Approximate values: calculated results with some random noise added.

The short answer is that the approximate r2SCAN meta-GGA E(d = 4.24 Å) − E(nearest pair) for q = 0 (lowest found) for the Nb_Hf–N_O pair in m-HfO2 is about 0.28 eV.
When the Ru(11-20)/1L-WSe2 junction is treated with approximate r2SCAN+rVV10, the Wad (unrelaxed) is 1.2 J/m2.
When C migration by the vacancy mechanism in HfO2 (Pca21, polar orthorhombic, on O's site, paired with a vacancy of O, charge -2) is treated with approximate r2SCAN meta-GGA, the upper bound for the barrier height of long-range 3-D migration is about 2.89 eV.
Evaluating the Schottky barrier to the valence band for the diamond(111)/TaGe2 interface (remark: this method failed its lab check) with approximate r2SCAN with HSE06 band edges gives 1.82 eV.
For reference, the approximate r2SCAN meta-GGA W_sep (unrelaxed) for largely disordered Zr3Ni on amorphous Al2O3 with 7 O/nm² between them (remark: a learned potential made the glass) is 2.97 J/m2.
Within approximate r2SCAN meta-GGA, the 3D migration energy barrier Em for chlorine interstitial migration in zinc-blende GaP (singly negative) comes to about 0.52 eV.
The approximate r2SCAN meta-GGA prediction for the (0/−1) charge transition level above the VBM of the In_Ga–Fe_Ga pair in beta-Ga2O3 (C2/m, no. 12) is 3.10 eV.
The table lists the approximate HSE06 hybrid DFT complex binding energy (> 0 is attractive) for Fermi level at the host's own trapped hole's level for F on O's site next to Ti on Hf's site in HfO2 (Pca21) (remark: the host may rearrange around Ti_Hf(+2)) as about 0.10 eV.
System: the Zn_Al–Ti_Al pair in alpha-Al2O3 (R-3c, no. 167); functional: approximate HSE06 hybrid DFT; (−1/−2) charge transition level below the CBM: 1.2 eV.
According to approximate r2SCAN+rVV10, the interfacial work of separation for orthorhombic Si2CN4(100) covered by cubic antiperovskite Ca3PN(110) equals 1.8 J/m2.
System: boron interstitial migration in bulk 2H-MoS2 (singly negative); functional: approximate r2SCAN meta-GGA; (0 0 1) in-plane migration barrier: 1.11 eV.
Approximate HSE06 hybrid DFT puts the metastable (−2/−3) charge transition level below the CBM for Sr on Zr's site next to Sr on Zr's site in monoclinic ZrO2 (P21/c) (remark: the host may rearrange around Sr_Zr–Sr_Zr(-2)) at 2.5 eV.
In the case of the C_Ga–C_Ga pair in wurtzite GaN (P63mc, no. 186), the complex binding energy (> 0 is attractive) for neutral pair from neutral constituents from approximate HSE06 hybrid DFT is about 1.34 eV.
